Machine-learning estimates, not calculations

ML-predicted HSE06 gives C in place of one Si atom paired with a Ga atom occupying a C site in 4H-SiC in P63mc a complex binding energy, C_Si(0) + Ga_C(0) → C_Si–Ga_C(0) of 1.89 eV.
ML-estimated HSE06 gives a single K interstitial and Al on the Hf sublattice on neighbouring sites in baddeleyite-type HfO2 an energy lowering upon pairing, Al_Hf(-1) + K_i(+1) → Al_Hf–K_i(0) of 1.06 eV.